{"compound": "Tl3Fe(AsO4)2", "space_group": "C2/m", "method": "ML-HSE06", "electronic permittivity": 4.39}
{"compound": "Zn2Be3Te5 (zinc beryllium telluride)", "space_group": "P21", "method": "ML-HSEsol", "electronic permittivity": 7.01}
{"compound": "BaOsF6 (barium osmium fluoride)", "space_group": "R-3", "method": "ML-HSE06", "electronic permittivity": 2.53}
{"compound": "Ag(C4F4N2)(NO2)", "space_group": "C2/c", "method": "ML-HSE06", "electronic permittivity": 2.62}
{"compound": "Sc4Sn3O12 (scandium tin oxide)", "space_group": "P-1", "method": "ML-r²SCAN", "electronic permittivity by r2SCAN": 4.31}
{"compound": "La2ScGaO6 (lanthanum scandium gallium oxide)", "space_group": "Pm", "method": "ML-r²SCAN and HSE06", "electronic permittivity": 4.31}
{"compound": "cadmium iodate (Cd(IO3)2)", "space_group": "P21", "method": "ML-r²SCAN", "electronic permittivity by r2SCAN": 3.81}
{"compound": "CuFe2(As2O7)2", "space_group": "P21/c", "method": "ML-r²SCAN+U and HSE06", "electronic permittivity": 3.35}
{"compound": "GeSb4Se7", "space_group": "P21/m", "method": "ML-HSE06", "electronic permittivity": 15.4}
{"compound": "SrLaNaS2Se", "space_group": "Cmcm", "method": "ML-HSE06", "electronic permittivity": 4.71}
{"compound": "Cs12BaSrI16 (cesium barium strontium iodide)", "space_group": "R-3", "method": "ML-r²SCAN and r²SCAN+rVV10", "electronic permittivity": 2.86}
{"compound": "LaPtO3 (lanthanum platinum oxide)", "space_group": "C2/m", "method": "ML-HSE06", "electronic permittivity": 5.84}
{"compound": "Cs3NaLi2Hg3S6", "space_group": "P21/c", "method": "ML-HSE06, on the structure from r²SCAN+rVV10", "electronic permittivity": 4.17}
{"compound": "Ag3B6O10I", "space_group": "Pc", "method": "ML-HSE06", "electronic permittivity": 3.31}
{"compound": "Ti5ZnCu2TeO15", "space_group": "Aea2", "method": "ML-r²SCAN+U and HSE06", "electronic permittivity": 5.17}
{"compound": "Cs2TlRh3F12 (cesium thallium rhodium fluoride)", "space_group": "R-3m", "method": "ML-r²SCANh", "electronic permittivity": 2.95}
{"compound": "CdIn2Se2S2", "space_group": "F-43m", "method": "ML-r²SCAN", "electronic permittivity by r2SCAN": 7.28}
{"compound": "Rb3Mg6Ni5Te16O3", "space_group": "P2", "method": "ML-r²SCAN+U and HSE06", "electronic permittivity": 8.00}
{"compound": "BaZrWO6 (barium zirconium tungsten oxide)", "space_group": "P-31c", "method": "ML-r²SCAN", "electronic permittivity": 3.87}
{"compound": "Ca2SiGeAsP3", "space_group": "P-1", "method": "ML-r²SCAN", "electronic permittivity by r2SCAN": 9.2}
{"compound": "Si4Ni3Ge2O15", "space_group": "Cmcm", "method": "ML-r²SCAN+U and PBEsol+U", "electronic permittivity": 3.39}
{"compound": "Na2Cd(SO4)2", "space_group": "C2/c", "method": "ML-r²SCAN", "electronic permittivity": 2.52}
{"compound": "RbZnScSe3 (rubidium zinc scandium selenide)", "space_group": "Cmcm", "method": "ML-r²SCANh", "electronic permittivity": 5.33}
{"compound": "Rb2KUF6", "space_group": "P21/c", "method": "ML-HSE06", "electronic permittivity": 2.10}